Estimates from a network trained on simulations (not first-principles results):

| compound | symmetry | case | method | remark | result |
|---|---|---|---|---|---|
| monoclinic Bi1 Ga1 Ir2 S6 | P2_1/m | H interstitial, in the growth environment that most promotes this defect | ML-r²SCAN with HSE06 band edges | further charges may be stable | formation energy with Fermi level at valence band top (charge -1) 2.74 eV |
| AlAuSn$_2$ | P2$_1$/m | - | ML-r2SCAN | - | lowest plasma frequency 4.89 eV |